A fitted model's guesses for known or invented materials (not first-principles results).

We ran ML-r2SCAN+rVV10 on a film of hexagonal Nb$_{4}$AlC$_{3}$(0001) on hexagonal Hf(0001) (remark: this method failed a lab check) and found that its work of separation is 4.58 J/m².